Rough figures, taken from calculations and perturbed at random

Calculations on In substituting for Zn immediately neighbouring the Se vacancy in zinc-blende ZnSe with approximate HSE06 yield a binding energy (Fermi level at mid-gap) of 0.94 eV.
With approximate HSE06, we obtain for O at a site normally held by C next to B occupying one C site in beta-SiC a complex binding energy with E_F at the valence band's top of 0.13 eV.
With approximate HSE06, we obtain for a nearest-neighbor pair of a Zn_Ga substitution and substitutional magnesium on the gallium sublattice in beta-Ga2O3 [C2/m] a location of ε(-1/-2) above the valence band edge of 1.35 eV.
Calculations on a nearest-neighbor pair of N substituting for O and Lu on the Hf site in monoclinic HfO2 with approximate HSE06 (remark: the host may rearrange around Lu_Hf–N_O(+5); Lu_Hf–N_O(+5) may not be converged; N_O(+5) may not be converged) yield an association energy for Lu_Hf(0) + N_O(+5) → Lu_Hf–N_O(+5) of 0.9 eV.